However they are worded, all statements below give machine-learned estimates of the named method's results, not calculations or measurements. Some random noise has been added.

For reference, the ML-predicted r²SCAN relaxed separation work for Ru(0001) deposited over 11.5 chlorine atoms per square nanometre on LiF(001) (remark: not checked against measurements) is 0.2 J m⁻².
With the ML-predicted r2SCAN+rVV10 functional, the relaxed separation work (lower of the values for leaving the impurity on the film or on the substrate) for an interface holding a sheet density of 8.4e14 hydrogen atoms per cm² between Ag(111) and B-terminated HfB2(0001) (remark: this method has passed no lab check, and failed one on pairs that react) works out to 1.62 J m⁻².
We consider an interstitial hafnium atom at an interface site in the a-SiO2/SiGe3(001) stack (remark: an idealized interface; a learned potential made the glass), for which the ML-predicted r²SCAN segregation energy (best interface site versus semiconductor bulk, negative values favour pile-up) is about -5.3 eV.
In ML-predicted HSE, the binding energy (positive if they attract) (between neutral defects) associated with the C–Mg complex (C_i–Mg_Si) in Si-I is 2.02 eV.
The ML-predicted HSE value of the E_bind for neutral pair from neutral constituents (positive = bound) for a defect pair of a Nb interstitial defect and the Si vacancy in zinc-blende SiGe (ordered arrangement of the alloy atoms) is 2.6 eV.
Density functional theory with ML-predicted HSE puts the interstitial trapping energy for a complex of one vacancy and three C on adjoining lattice sites in diamond-cubic Ge after capturing carbon at an interstitial site (remark: all defects neutral) at 5.1 eV.
In the ML-predicted r²SCAN description of Pd(111) on polar orthorhombic hafnia-structured HfO2(210) with oxygen at a coverage of 3/4 ML between them (remark: not checked against measurements), the relaxed work of separation (impurity left on the energetically preferred surface) is 0.6 J m⁻².
For ErGa3 on Ge(001) with one silver atom in an interstitial position at the interface (remark: an idealized interface), the segregation energy (negative when the best interface site is more stable than a site inside the semiconductor) at the ML-predicted r²SCAN level of theory is about -2.4 eV.
ML-predicted HSE predicts the binding energy (positive if they attract) (between neutral defects) for the complex formed by H incorporated on the O sublattice and Au incorporated on the La sublattice in A-La2O3 to be 1.5 eV.
The ML-predicted HSE incremental binding energy (separate cluster and interstitial minus the combined complex, all neutral) for diamond cubic silicon (Fd-3m) containing a single lithium interstitial attached to a vacancy decorated with three Te on adjacent substitutional sites is about 0.96 eV.
[ML-predicted r²SCAN] The segregation energy (minimum dopant energy over interface sites minus its energy within the semiconductor) for magnesium substituting for Si at the Y2In (relaxed from COD 1539401)/SiGe(001) interface (remark: an idealized interface) is -2.5 eV.
Modelling a defect pair of Mg incorporated on the Ga sublattice and Bi incorporated on the Ga sublattice in GaN with ML-predicted HSE, one finds that the binding energy (positive if they attract) (between neutral defects) is 3.4 eV.
The table lists the ML-predicted r²SCAN segregation energy per atom (most stable interface position minus a position inside the semiconductor) for bismuth at a site normally held by Si where LaGa2 meets Si(001) (remark: an idealized interface) as -1.3 eV.
